Surrogate-model predictions

{"compound": "monoclinic ordered Hf₀.₅Zr₀.₅O₂", "space_group": "Pc", "system": "Ti_Zr-Ag_Hf, compositionally ordered alloy", "method": "ML-estimated DFT-HSE06", "E_bind (energy cost of separating the pair) for Ag_Hf³⁻ + Ti_Zr⁰ -> (Ag_Hf-Ti_Zr)³⁻ [eV]": 0.33}
{"compound": "tetragonal HfO₄Si", "space_group": "I4₁/amd", "system": "V_Hf-Ge_Si", "method": "surrogate DFT-HSE06", "E_bind (energy cost of separating the pair) for Ge_Si⁰ + V_Hf²⁻ -> (Ge_Si-V_Hf)²⁻ [eV]": 0.28}
{"compound": "4H-CSi", "space_group": "P6₃mc", "system": "V_C-W_Si", "method": "ML-DFT-HSE06", "E_bind (energy cost of separating the pair) for W_Si⁰ + V_C⁻ -> (W_Si-V_C)⁻ [eV]": 3.8}
{"compound": "zinc blende Si₀.₅Ge₀.₅", "system": "Sn_Ge-Se_Ge, compositionally ordered alloy", "method": "ML-predicted DFT-HSE06", "E_bind (energy cost of separating the pair) for neutral pair from neutral constituents [eV]": 0.14}
{"compound": "molybdenite (MoS₂)", "space_group": "P6₃/mmc", "system": "Ta_Mo-Ga_Mo", "method": "ML-DFT-HSE06", "E_bind (energy cost of separating the pair) for Fermi level at the valence band maximum [eV]": 0.21}
{"compound": "monoclinic ZrO2", "space_group": "P21/c", "system": "vacancy of Zr next to interstitial N", "method": "ML-predicted DFT-HSE06", "E_bind (energy cost of separating the pair) for V_Zr⁴⁻ + Nᵢ⁺ -> (V_Zr-Nᵢ)³⁻ [eV]": 2.93}
{"compound": "MgO", "system": "La_Mg-C_Mg", "method": "ML-estimated DFT-HSE06", "E_bind (energy cost of separating the pair) for C_Mg³⁻ + La_Mg⁺ -> (C_Mg-La_Mg)²⁻ [eV]": 2.16}
{"compound": "monoclinic Al₂O₃", "space_group": "C2/m", "system": "diffusion of the Se_O-V_O complex, θ-phase, q = +2", "method": "ML-estimated DFT-r2SCAN", "migration barrier [eV]": 2.62}
{"compound": "cubic O₃Y₂", "system": "Sb_Y-Ga_Y", "method": "ML-DFT-HSE06", "E_bind (energy cost of separating the pair) for Fermi level at the conduction band minimum [eV]": -0.31}
{"compound": "GaN", "system": "V_N-In_Ga", "method": "estimated DFT-HSE06", "remark": "shallow levels aren't counted", "(+/0) level's depth below the conduction band minimum [eV]": 0.3}
{"compound": "diamond-cubic Ge", "space_group": "Fd-3m", "system": "interstitial Cl next to interstitial F", "method": "ML-DFT-HSE06", "E_bind (energy cost of separating the pair) for Fermi level at the valence band maximum [eV]": 0.56}
{"compound": "h-BN", "system": "Fᵢ-V_B", "method": "estimated DFT-HSE06", "E_bind (energy cost of separating the pair) for V_B⁻ + Fᵢ⁻ -> (V_B-Fᵢ)²⁻ [eV]": 1.22}
{"compound": "α-OSn", "system": "Cuᵢ-Br_O", "method": "ML-DFT-HSE06", "E_bind (energy cost of separating the pair) for Br_O⁺ + Cuᵢ⁺ -> (Br_O-Cuᵢ)²⁺ [eV]": -0.15}
{"compound": "Si", "system": "Crᵢ-Sc_Si", "method": "ML-DFT-HSE06", "remark": "shallow levels aren't counted", "(+/0) level's depth below the conduction band minimum [eV]": 0.74}
{"compound": "fluorite CaF₂", "system": "Cd_Ca-Al_Ca", "method": "estimated DFT-HSE06", "E_bind (energy cost of separating the pair) for Al_Ca⁺ + Cd_Ca⁺ -> (Al_Ca-Cd_Ca)²⁺ [eV]": 0.1}
{"compound": "AsGa", "system": "Ta_Ga-Si_As", "method": "estimated DFT-HSE06", "E_bind (energy cost of separating the pair) for Fermi level at the valence band maximum [eV]": 0.81}